Machine-learning estimates for real and hypothetical materials (not first-principles results)

With ML-r2SCAN, we obtain for Na on diamond(001) an energy per unit interface area of 4.5 J m⁻².